ML-r2SCAN with HSE06 band edges gives ZrNi on H-terminated diamond(001) (remark: this method failed a lab check) an n-type SBH of 4.09 eV.
ML-r2SCAN with HSE06 band edges gives Pt2Te3 on AlGaSb2(001) (remark: this method failed a lab check) an n-type SBH of 0.68 eV.
ML-r2SCAN with HSE06 band edges gives the interface between PtCoO2 and InGaP2(001) (remark: this method failed a lab check) an n-type SBH of 0.76 eV.
ML-r2SCAN with HSE06 band edges gives HfW2 on β-Ga2O3(-201) (remark: this method failed a lab check) an n-type SBH of -0.15 eV.
ML-r2SCAN with HSE06 band edges gives the interface between VPd3 and AlGaN2(000-1) (remark: this method failed a lab check) an n-type SBH of 2.38 eV.
ML-r2SCAN with HSE06 band edges gives the interface between YIr and α-Ga2O3(11-20) (remark: this method failed a lab check) an n-type SBH of 0.50 eV.
ML-r2SCAN with HSE06 band edges predicts that VRh3 on SiGe(110) (remark: this method failed a lab check) has an n-type SBH of 0.80 eV.
ML-r2SCAN with HSE06 band edges gives RhTe on α-Ga2O3(0001) (remark: this method failed a lab check) an n-type SBH of 2.25 eV.
ML-r2SCAN with HSE06 band edges predicts that HfPd3 on SiGe(110) (remark: this method failed a lab check) has an n-type SBH of 0.69 eV.
ML-r2SCAN with HSE06 band edges gives ZrW2 on GaN(000-1) (remark: this method failed a lab check) an n-type SBH of 0.42 eV.
ML-r2SCAN with HSE06 band edges predicts that the interface between PdSb and 3C-SiC(100) (remark: this method failed a lab check) has an n-type SBH of 0.61 eV.
ML-r2SCAN with HSE06 band edges gives Ru2Si on 3C-SiC(001) (remark: this method failed a lab check) an n-type SBH of 0.62 eV.
ML-r2SCAN with HSE06 band edges predicts that Gd5Si3 on CdTe(001) (remark: this method failed a lab check; 4f levels left out) has an n-type SBH of 0.10 eV.
ML-r2SCAN with HSE06 band edges gives the interface between TaNi2Ga and H-terminated diamond(111) (remark: this method failed a lab check) an n-type SBH of 4.84 eV.
ML-r2SCAN with HSE06 band edges gives the interface between Mo3Si and 6H-SiC(000-1) (remark: this method failed a lab check) an n-type SBH of 1.22 eV.
ML-r2SCAN with HSE06 band edges predicts that the interface between TaRh3 and CdTe(001) (remark: this method failed a lab check) has an n-type SBH of 0.60 eV.
ML-r2SCAN with HSE06 band edges predicts that Ag3Sb on AlAs(001) (remark: this method failed a lab check) has an n-type SBH of 1.15 eV.
ML-r2SCAN with HSE06 band edges predicts that MoNi3 on Ge(110) (remark: this method failed a lab check) has an n-type SBH of 0.54 eV.
ML-r2SCAN with HSE06 band edges predicts that the interface between IrSn and AlN(0001) (remark: this method failed a lab check) has an n-type SBH of 2.88 eV.
ML-r2SCAN with HSE06 band edges predicts that the interface between PtBi2 and diamond(111) (remark: this method failed a lab check) has an n-type SBH of 4.07 eV.
ML-r2SCAN with HSE06 band edges predicts that the interface between Rh3Te2 and 4H-SiC(000-1) (remark: this method failed a lab check) has an n-type SBH of 1.35 eV.
ML-r2SCAN with HSE06 band edges gives the interface between LaCu2 and Ga2AsP(110) (remark: this method failed a lab check) an n-type SBH of 1.02 eV.
ML-r2SCAN with HSE06 band edges predicts that the interface between Hf5Sn3 and AlAs(110) (remark: this method failed a lab check) has an n-type SBH of 0.69 eV.
ML-r2SCAN with HSE06 band edges gives the interface between ScGa2 and β-Ga2O3(010) (remark: this method failed a lab check) an n-type SBH of 0.04 eV.
ML-r2SCAN with HSE06 band edges predicts that HfPt3 on InAlP2(001) (remark: this method failed a lab check) has an n-type SBH of 1.11 eV.
ML-r2SCAN with HSE06 band edges predicts that Rh2Ge on Ge(110) (remark: this method failed a lab check) has an n-type SBH of 0.59 eV.
ML-r2SCAN with HSE06 band edges gives the interface between NiB and AlSb(001) (remark: this method failed a lab check) an n-type SBH of 0.93 eV.
ML-r2SCAN with HSE06 band edges predicts that the interface between CuZn and Si(110) (remark: this method failed a lab check) has an n-type SBH of 0.60 eV.
ML-r2SCAN with HSE06 band edges predicts that the interface between Ni2In and 6H-SiC(000-1) (remark: this method failed a lab check) has an n-type SBH of 1.16 eV.
ML-r2SCAN with HSE06 band edges gives the interface between PtSn2 and 4H-SiC(000-1) (remark: this method failed a lab check) an n-type SBH of 1.32 eV.
ML-r2SCAN with HSE06 band edges predicts that ErPt3 on Si(001) (remark: this method failed a lab check; 4f levels left out) has an n-type SBH of 0.58 eV.
ML-r2SCAN with HSE06 band edges gives Ca5Si3 on 4H-SiC(000-1) (remark: this method failed a lab check) an n-type SBH of 2.42 eV.